CrAs2O7 (space group C2, #5) | ML-r2SCAN+U | C66: 49.3 GPa
Ca2RhCo (space group Cmcm, #63) | ML-r2SCAN | spin polarisation P(EF): -6 %